Machine-learning estimates, not calculations

| Crystal | Theory | Remark | Work of separation [J/m²] |
|---|---|---|---|
| Lu(0001)/SrNb4O6(001) | ML-r2SCAN+rVV10 | - | 2.34 |
| P63/mmc Ru(0001) on F-43m InP(111)B | ML-r2SCAN+rVV10 | this method failed a lab check: work of separation | 3.66 |
| MoB2(01-12)/Rb2PtCl6(111) | ML-r2SCAN+rVV10 | this method failed a lab check: work of separation | 1.22 |
| Pt(100)/Cu3TaTe4(100) | ML-r2SCAN+rVV10 | this method failed a lab check: work of separation | 1.82 |